Predictions of a model fitted to DFT (not first-principles results)

Ca2ScRhGe2 [P-4m2] | ML-DFT-r2SCAN | interband ε2 at 1 eV: 14.0
BaNd3Te4 [Cmmm] | ML-r2SCAN+rVV10 | unscreened Drude plasma energy: 4.32 eV
ScAgPd [P-3m1] | ML-DFT-r2SCAN | rms Fermi velocity ⟨v_F²⟩^(1/2): 4.87 ×10⁵ m/s
Mg2Sn17 [R-3m] | ML-DFT-r2SCAN | cohesive energy: 3.00 eV/atom
FeSeGaGe [F-43m] | ML-DFT-r2SCAN | daylight transmission at 10 nm thickness: 27.1 %
RuSe2O7F [Cmmm] | ML-DFT-r2SCAN | K/μ: 1.63
Tl2Nb3Br9 [C2/m] | ML-r2SCAN+rVV10 | estimated direct band gap deformation potential ∂Eg,dir/∂ln V: 0.81 eV
Cs8Mg3Nb8ZnO28 [P1] | ML-DFT-r2SCAN | mh* (DOS): 16.7 mₑ
Rb3La3GeS8 [R-3m] | ML-r2SCAN+rVV10 | hole effective mass in the ab plane: 1.43 mₑ
Sr2ZrAg3SbPd7 [I-4m2] | ML-DFT-r2SCAN | interband ε2 at 1.25 eV: 24.2
Ta2CoPt2CuSc2 [P-4m2] | ML-DFT-r2SCAN | bulk modulus B: 177 GPa
Rb4HI2Br [P2/m] | ML-r2SCAN+SOC | Eg (r2SCAN+SOC): 3.88 eV